Estimates from a network trained on simulations for materials that may not exist (not first-principles results)

| Crystal | Space group | Case | Functional | Remark | Result |
|---|---|---|---|---|---|
| tetragonal Ti2BaO6 | P4_2/mnm, #136 | (110) slab, from the bulk band edges | ML-r2SCAN+U | - | VBM depth below vacuum 5.5 eV |
| cubic Mg5Al3Ag2Sb7 | Fm-3m, #225 | - | ML-r2SCAN+rVV10 | - | G 21 GPa |
| Ru (11-20)–monolayer antimonene interface | - | - | ML-r2SCAN+rVV10 | - | W_ad (unrelaxed) 4.7 J/m^2 |
| amorphous SiO2/HfO2 gate stack with 50% Ce–50% Te oxide dipole layer | - | - | ML-r2SCAN | a learned potential made the glass; this method failed a lab check; the HfO2 is largely crystalline | change in threshold voltage -0.63 V |
| triclinic Ag2BiTe3 | P-1, #2 | (-121) slab | ML-r2SCAN | - | γ_surf 0.2 J/m^2 |
| W0.52Ir0.44Au0.04 metallic glass | - | - | ML-r2SCAN | a learned potential made the glass; the modulus is about 15% above a fully relaxed glass's | E-modulus 213 GPa |
| triclinic Zn2Ga4Sn2As9P3 | P-1, #2 | - | ML-r2SCAN | - | high-frequency dielectric constant ε_∞ (r2SCAN) 14 |
| SrHf0.75Zr0.25O3/Bi0.5Y0.5ScO3 heterostructure, (001) orientation, at the in-plane lattice constant of Y0.5Bi0.5Al0.25Sc0.75O3 | - | - | an ML model of a dielectric-dependent hybrid + SOC | this method failed a lab check | ΔE_c (Y0.5Bi0.5ScO3 relative to SrZr0.25Hf0.75O3) -0.6 eV |
| trigonal AgAsTeO6 | P-31c, #163 | point defect N_{O} | ML-DD-RSH-CAM | further charges may be stable | (0/-) thermodynamic transition level above the valence band edge 2.2 eV |
| monoclinic Sr2YbSi2N2 | P2_1/m, #11 | (11-1) slab | ML-r2SCAN | - | work function φ 2.6 eV |
| a-Zn0.62Si0.23W0.15O1.53 | - | - | ML-r2SCAN+rVV10 | a learned potential made the glass | ΔE_f -2.1 eV per atom |
| orthorhombic Y2MgAg2 | Immm, #71 | Y–Mg exchange defect, charge: 0 | ML-r2SCAN | - | close anti-site pair energy 0.7 eV |
| monoclinic Ag4CdP12 | P2_1/c, #14 | point defect P_{Cd}, in the growth limit that most favours this defect | ML-r2SCAN with HSE06 band edges | further charges may be stable | defect formation enthalpy with the Fermi energy at midgap 1.4 eV |
| HfO2/AlOs interface | - | - | ML-r2SCAN | a learned potential made the glass | W_sep (unrelaxed) 2.6 J/m^2 |
| tetragonal Cu2MgSnTe4 | I-4, #82 | point defect Cr_{Sn} | ML-HSE06 | further charges may be stable | (0/-) thermodynamic transition level above the valence band edge 0.3 eV |
| Td-MoTe2–monolayer ZrS3 interface | - | - | ML-r2SCAN+rVV10 | - | W_ad (unrelaxed) 0.3 J/m^2 |